Estimated by a model fitted to DFT

With ML-r2SCAN, we obtain for vacancy-assisted diffusion of substitutional Mn on C sites in carborundum (SiC) [F-43m] (3C, q=0) a migration barrier of 5.31 eV.